orthorhombic Y3GdO4Cl4 (Pmm2, orthorhombic) by ML-r²SCAN => effective mass of a hole (m*_h) 2.33 m_0
Zn31Rh2PbS35 (P-3) by ML-r2SCAN+rVV10 => effective mass of a hole (m*_h) 3.3 m_0
Zn8Ga15SbO32 (R-3m) by ML-r²SCAN => effective mass of a hole (m*_h) 4.2 m_0
Zn3SrF8 (Cm) by ML-r²SCAN => effective mass of a hole (m*_h) 3.9 m_0
monoclinic ErMgMo2O8 (P2/c, monoclinic) by ML-r²SCAN => effective mass of a hole (m*_h) 7.8 m_0
triclinic LiMnTeO5 (P-1, triclinic) by ML-r²SCAN => effective mass of a hole (m*_h) 4.4 m_0
Ta6V3O11 (P-3m1) by ML-r2SCAN+U => effective mass of a hole (m*_h) 2.90 m_0
triclinic La4Sc2W3Se12S6 (P-1, triclinic) by ML-r²SCAN => effective mass of a hole (m*_h) 1.34 m_0
Sr9Ca6Ge5Br40 (R-3m) by ML-r2SCAN+rVV10 => effective mass of a hole (m*_h) 4.3 m_0
rhombohedral CdGaSbS (R3m, rhombohedral) by an ML model of a calculation of effective masses (r2SCAN on HSE06's structure, without spin-orbit coupling) => mean hole effective mass m_h* 0.280 m_0
Gd3Cu3Sn4Te3As2 (P21) by ML-r²SCAN => effective mass of a hole (m*_h) 0.41 m_0
triclinic KSr3TaO6 (P-1, triclinic) by ML-r²SCAN => effective mass of a hole (m*_h) 7.4 m_0